## Ba4RbSb3O in I4/mcm
ML-r2SCAN + SOC results
α (VB spin splitting): 0.0000 eV Å

## TiMgBaF7 in P2_1/c
ML-r2SCAN+U results
estimated direct-gap volume deformation potential a_V: 0.42 eV

## Sc3NaS4 in Cmmm
ML-r2SCAN+rVV10 results
C33: 155 GPa

## Ni9Al2Ba in R-3m
ML-r2SCAN meta-GGA results
imaginary part of the dielectric constant due to interband transitions at 0.5 eV: 90

## ordered In0.5Ga0.5F3(331) slab in Fm-3m
ML-r2SCAN+rVV10 results
scalar surface stress ½ Tr f (positive if tensile): 0.36 N/m

## Sr2NaSbO in P4/mmm, Ni-on-Na substitution, defect formation energy minimized over growth conditions
ML-r2SCAN with HSE06 band edges results
remark: further charges may be stable
E_form at the VBM (q = -1): 2.53 eV

## Sr2MgRh4Au3 in Pmm2
ML-r2SCAN+rVV10 results
reflectance at a wavelength of 550 nm: 56.8 %

## Al0.125Ga0.875As0.375Sb0.625–Si heterointerface on Ge(110)
ML-HSE06 + SOC results
estimated band gap E_g of Al0.125Ga0.875As0.375Sb0.625: 0.55 eV

## N20H14O4 in P-1
ML-r2SCAN+rVV10 shifted to the HSE06 gap results
theoretical maximum power conversion efficiency of a 0.5 μm thick solar cell from direct absorption: 1.0 %

## Ti2MgHf14N18 in P-3m1
ML-r2SCAN meta-GGA results
fraction of daylight transmitted by a 10-nm-thick film: 65.7 %

## Co2Hf3 in P4/mbm
ML-r2SCAN meta-GGA results
DOS(E_F): 0.95 per eV per atom

## PdMg2Ca2 in C2/c
ML-r2SCAN meta-GGA results
lateral contraction ratio ν: 0.325

## Mn2FeRhSi in P21, neutral Fe vacancy, Fe-rich
ML-r2SCAN meta-GGA results
formation energy without structural relaxation: 1.25 eV

## Co5Sr2B4 in Fmmm
ML-r2SCAN meta-GGA results
C13: 79 GPa

## InAgSr in Imm2
ML-r2SCAN meta-GGA results
density: 6.28 g cm⁻³

## Ba2N in R-3m
ML-r2SCAN+rVV10 results
vibrational Helmholtz energy A_vib at 200 K: -10.7 meV/atom

## Tl3Ge3Bi2RhSe12 in Pmn21
ML-r2SCAN meta-GGA results
energy separation ΔE to the next valence band: 0.003 eV

## Rh3Sm2Si5 in Ibam
ML-r2SCAN meta-GGA results
C13: 110 GPa

## Sn2Al6Ta in P4mm
ML-r2SCAN meta-GGA results
product of resistivity and mean free path: 17.1 ×10⁻¹⁶ Ω m²

## Fm-3m Rh(111) on Im-3m Ra(110)
ML-r2SCAN+rVV10 results
contact potential across the interface: 2.79 eV

## Cu2BeSiPd4 in I-42m
ML-r2SCAN+rVV10 results
vibrational Helmholtz energy A_vib at 200 K: 15.9 meV/atom

## BaSiNi2TeO8 in R-3
ML-r2SCAN meta-GGA results
estimated minimum direct band gap with spin-orbit coupling: 3.08 eV

## SnAg6Zn2Ca2 in Amm2
ML-r2SCAN meta-GGA results
lowest bulk plasmon energy: 9.3 eV

## SnNb3Hf4B4C4 in P6/mmm
ML-r2SCAN meta-GGA results
C33: 390 GPa

## Sc3Ir2In in P4/mmm
ML-r2SCAN meta-GGA results
remark: probably metallic, and in good metals electrons carry most of the heat
κ_L,min: 0.750 W/(m·K)

## BaNiP2O8 in C2/m
ML-r2SCAN meta-GGA results
magnon band width: 26 meV

## Be2NaH5 in C2
ML-r2SCAN shifted to the HSE06 gap results
optical birefringence (λ → ∞): 0.041

## Mg2CaSi8O2 in I4/mmm
ML-r2SCAN meta-GGA results
smallest eigenvalue of the unscreened plasma frequency tensor: 0.66 eV

## SrHfAs2O8 in P-3
ML-r2SCAN shifted to the HSE06 gap results
refractive-index anisotropy at 589 nm: 0.039

## Mn7SiO16 in Immm
ML-r2SCAN+U results
Debye temperature θ_D from the average phonon frequency: 875 K

## Sr2Zr4SiTe2Ir3 in Cm
ML-r2SCAN meta-GGA results
unscreened plasma energy of the conduction electrons: 2.46 eV

## Fe3CdO9 in Cc
ML-r2SCAN+U results
m_h* (DOS): 7.3 m0